Estimates, from a fitted model

Regarding TmH2BrO2, its ML-estimated volume per atom V₀ is 12.5 Å³.